Estimated by a model fitted to DFT

hexagonal Ru2B3(10-12) covered by face-centered cubic Ag(110) was studied in ML-predicted r2SCAN+rVV10, where its separation work equals 2.53 J/m^2.
Within ML-predicted r2SCAN+rVV10, Pm-3m YbPd(110) on Pnma La2TiO5(001) (remark: this method failed a lab check: work of separation) is found to have a separation work of 1.5 J/m^2.
Within ML-predicted r2SCAN+rVV10, tetragonal BaTiO3(110) covered by fcc Pd(100) (remark: this method failed a lab check: work of separation) is found to have a separation work of 1.3 J/m^2.
Within ML-predicted r2SCAN+rVV10, face-centered cubic Ag(100) covered by B2 TiTc(100) is found to have a separation work of 2.62 J/m^2.
Within ML-predicted r2SCAN+rVV10, L-Mg2NF(001) covered by cubic GaN(110) is found to have a separation work of 1.3 J/m^2.
B1 KI(100) covered by hexagonal BaAg5(0001) was studied in ML-predicted r2SCAN+rVV10 (remark: this method failed a lab check: work of separation), where its separation work equals 0.41 J/m^2.
orthorhombic NiSi(111) covered by cubic HoTe(100) was studied in ML-predicted r2SCAN+rVV10, where its separation work equals 2.01 J/m^2.
Within ML-predicted r2SCAN+rVV10, orthorhombic PdF4(110) covered by α-Pt2Si(112) (remark: this method failed a lab check: work of separation) is found to have a separation work of 2.58 J/m^2.